# Output of a DFT surrogate for known or invented materials

compound; symmetry; case; functional; remark; (0/+1) CTL above the VBM [eV]
MgTe; F-43m; Li interstitial defect; ML-HSE06; further charges may be stable; 3.32
GaAl2N3; Cc; vacant N site; ML-r2SCAN with HSE06 band edges; further charges may be stable; 3.64
Na2Se; Fm-3m; Na self-interstitial; ML-DD-RSH-CAM; further charges may be stable; 4.18
LaV3O9; P21/m; substitutional Ni on the O site; ML-r2SCAN with HSE06 band edges; further charges may be stable; 3.16
La2Pd2O5; P42/m; substitutional F on the O site; ML-HSE06; further charges may be stable; 2.11
La2Si2O7; C2/m; substitutional N on the Si site; ML-HSE06; further charges may be stable; 2.37
BaCrThN4; P21/m; vacant N site; ML-HSE06; further charges may be stable; 2.21
IrSbSe; P213; vacant Sb site; ML-r2SCAN with HSE06 band edges; further charges may be stable; 0.72
CNAS (Ca3Al3NbSi2O14); -; substitutional Pm on the Ca site; ML-r2SCAN with HSE06 band edges; "further charges may be stable; 4f levels left out"; 4.41
Sr3Ti2O7; I4/mmm; substitutional Cl on the O site; ML-r2SCAN with HSE06 band edges; further charges may be stable; 3.48
Mg3Be2Hg3S8; Fdd2; substitutional Cu on the Be site; ML-HSE06; further charges may be stable; 0.17
CaMoO4; I41/a; O self-interstitial; ML-HSE06; further charges may be stable; 1.22
In2MoO6; P42/mnm; Li interstitial defect; ML-HSE06; further charges may be stable; 2.17
AgBe3GaS5; P1; Be on Ag's site; ML-r2SCAN with HSE06 band edges; further charges may be stable; 3.12
MgZn3O4; Cm; interstitial H; ML-HSE06; further charges may be stable; 3.05
Cs2Ni3S4; P63/mmc; substitutional Cl on the S site; ML-r2SCAN+rVV10 with HSE06 band edges; further charges may be stable; 1.04
Ge; Fd-3m; substitutional Ru atom; ML-r2SCAN with HSE06 band edges; further charges may be stable; 0.11
ordered Cd0.75Zn0.25S; P-43m; substitutional Al on the Zn site; ML-r2SCAN with HSE06 band edges; further charges may be stable; 2.30
La2InAlO6; P21/c; Al-on-In antisite defect; ML-r2SCAN with HSE06 band edges; further charges may be stable; 0.62
Mg8B5N10I; Imma; C on N's site; ML-DD-RSH-CAM; further charges may be stable; 0.82
Li2MgZnAs2; P-4m2; substitutional Pt on the Li site; ML-HSE06; further charges may be stable; 0.58
YGaMoO6; P21/c; substitutional Re on the Mo site; ML-r2SCAN with HSE06 band edges; further charges may be stable; 2.87
Ca6SeS5; P-31m; Se vacancy; ML-HSE06; further charges may be stable; 2.64
Au3NbTe4; P-43m; Ti on Nb's site; ML-r2SCAN+rVV10 with HSE06 band edges; further charges may be stable; 0.01